Estimates for ideal, clean interfaces

| Compound | Theory | Remark | Ideal work of separation [J/m²] |
|---|---|---|---|
| P63/mmc AuSn(10-10) on F-43m AlP(100) | ML-estimated r²SCAN+rVV10 | this method failed a lab check: work of separation | 1.54 |
| hexagonal C (0001) grown on cubic Cs₂ZrCl₆ (111) | ML-estimated r²SCAN+rVV10 | this method failed a lab check: work of separation | 0.26 |
| hexagonal ScB₂ (0001) grown on hexagonal MgB₂ (10-11) | ML-estimated r²SCAN+rVV10 | - | 3.68 |
| monoclinic HfZrO₄ (10-2) [ferroelectric hafnia (210)] grown on orthorhombic CdP₂ (110) | ML-estimated r²SCAN+rVV10 | - | 1.09 |
| cubic Pb (110) grown on orthorhombic ScAlN₂ (100) [wurtzite (11-20)] | ML-estimated r²SCAN+rVV10 | this method failed a lab check: work of separation | 0.87 |
| tetragonal TiH₂ (101) grown on hexagonal ThNi₂ (0001) | ML-estimated r²SCAN+rVV10 | - | 2.95 |
| monoclinic Hf₂Te (001) grown on cubic BeSe (110) | ML-estimated r²SCAN+rVV10 | this method failed a lab check: work of separation | 0.47 |
| orthorhombic BaPd (010) grown on cubic NiMnSb (100) | ML-estimated r²SCAN+rVV10 | - | 1.61 |
| orthorhombic SrBi₂Ta₂O₉ (100) grown on hexagonal MoS₂ (0001) | ML-estimated r²SCAN+rVV10 | - | 0.3 |
| hexagonal Si₃N₄ (10-10) grown on rhombohedral TlBiTe₂ (0001) | ML-estimated r²SCAN+rVV10 | - | 0.62 |
| P63/mmc Ti2InN(0001) on Pnma NaMgF3(001) | ML-estimated r²SCAN+rVV10 | this method failed a lab check: work of separation | 1.01 |
| film of Os (0001) on cuprite-type Cu₂O (111) | ML-estimated r²SCAN+rVV10 | this method failed a lab check: a work of adhesion's change between two substrates | 2.73 |